# Neural-network predictions

At the ML-r2SCAN+rVV10 with HSE06 band edges level, Tl (10-10)/monolayer arsenene (remark: this method failed a lab check) shows an electron barrier of 0.52 eV.